a-N-H-Sr-Ni (34 at.% H, 22 at.% Sr and 9 at.% Ni, balance N, density 2.007 g/cm³) by ML-r²SCAN+rVV10 (remark: a learned potential made the glass) => Young's modulus 56 GPa
amorphous Fe33B37Co30 by ML-r2SCAN (remark: a learned potential made the glass; the modulus is about 15% above a fully relaxed glass's) => Young's modulus 219 GPa
NTi2(100) surface (space group #60) by ML-r2SCAN => work function 3.6 eV
La0.5Bi0.5Al0.25Sc0.75O3–CaZr0.5Ti0.5O3 heterointerface grown on Sr0.5Ca0.5TiO3(001) by an ML model of a dielectric-dependent hybrid + SOC (remark: this method failed a lab check) => hole barrier from the first layer into the second 1.2 eV